Estimated by a model fitted to DFT

{"formula": "3C-SiC", "case": "nearest-neighbor pair of an extra, interstitial H atom and substitutional La on the C sublattice", "xc": "ML-estimated HSE06", "remark": "shallow levels aren't counted", "transition level above valence band (+3/+2) [eV]": 0.07}
{"formula": "monoclinic HfO2", "sg": "P21/c", "case": "complex of boron in place of one hafnium atom and an extra, interstitial copper atom", "xc": "estimated HSE06", "remark": "shallow levels aren't counted", "(0/-1) level measured from the valence band maximum [eV]": 4.61}